# Output of a DFT surrogate for known or invented materials (not calculations)

| formula | functional | W_ad (unrelaxed) [J m⁻²] |
|---|---|---|
| monolayer SnO on HfTe2 | ML-r²SCAN+rVV10 | 0.20 |
| graphite/Bi2Se3 monolayer junction | ML-r²SCAN+rVV10 | 0.27 |
| Zn(10-10)/WSe2 monolayer junction | ML-r²SCAN+rVV10 | 0.40 |
| Re(0001)/SnO monolayer junction | ML-r²SCAN+rVV10 | 1.65 |
| Pt(100)/MoTe2 monolayer junction | ML-r²SCAN+rVV10 | 1.73 |
| Ni(100)/BiOI monolayer junction | ML-r²SCAN+rVV10 | 0.87 |
| monolayer HfS2 on Ta(100) | ML-r²SCAN+rVV10 | 2.90 |
| Ru(10-10)/GaTe monolayer junction | ML-r²SCAN+rVV10 | 1.61 |